Machine-learning estimates, not calculations

estimated r2SCAN+rVV10 run on tetragonal CoF₂(100)/tetragonal HfSiO₄(101) finished: work of interfacial separation = 1.58 J m⁻²
estimated r2SCAN+rVV10 run on Bi(0001) on NaF(110) (rock salt structure) (remark: this method failed a lab check: a work of adhesion's change between two substrates) finished: work of separation (WoS) = 0.21 J m⁻²
estimated r2SCAN+rVV10 run on tetragonal Gd₂BiO₂(001)/hexagonal Al₅C₃N(0001) (remark: this method failed a lab check: work of separation) finished: work of interfacial separation = 1.49 J m⁻²
estimated r2SCAN+rVV10 run on R-3m CuInO2(01-12) on Pmn21 Cu2CdSiS4(010) finished: work of interfacial separation = 0.71 J m⁻²